ML-DFT-r2SCAN predicts that Ge2PtTi2 [P4/mbm] has a cohesive energy of the solid of 5.24 eV/atom. ML-DFT-r2SCAN predicts that Ru5Ir5Cr5Mn3Ca2 [I4/mmm] has a cohesive energy of the solid of 5.09 eV/atom. ML-DFT-r2SCAN gives CoRbNa2H6 [P-3m1] a cohesive energy of the solid of 2.47 eV/atom. ML-DFT-r2SCAN predicts that Tl2Zn [P21/m] has a cohesive energy of the solid of 1.85 eV/atom. ML-DFT-r2SCAN gives Hf2CdSb3Pd6 [P-62m] a cohesive energy of the solid of 4.38 eV/atom. ML-DFT-r2SCAN gives NbSr2C2 [P42/mnm] a cohesive energy of the solid of 5.29 eV/atom. ML-r²SCAN+rVV10 gives Y7HgS5 [Cmcm] a cohesive energy of the solid of 5.54 eV/atom. ML-r²SCAN+rVV10 gives MgSr2Sb2 [Cmc21] a cohesive energy of the solid of 3.38 eV/atom. ML-r²SCAN+rVV10 gives Ag3TeS2 [P-62m] a cohesive energy of the solid of 2.98 eV/atom. ML-DFT-r2SCAN gives RbBaSmWO6 [Cm] a cohesive energy of the solid of 6.15 eV/atom. ML-DFT-r2SCAN gives Li2SiSeS2 [Cmc21] a cohesive energy of the solid of 3.87 eV/atom. ML-r²SCAN+rVV10 gives Zn2GaSbS2 [Cmc21] a cohesive energy of the solid of 3.16 eV/atom.